# Values estimated by a neural network for real and hypothetical materials

| Formula | Space group | Method | Energy of the lowest non-ferromagnetic order relative to the ferromagnetic state [meV per magnetic atom] |
|---|---|---|---|
| Ca3GaNiSn2Rh2 | P-62m, No. 189 | ML-r2SCAN+rVV10 | -1 |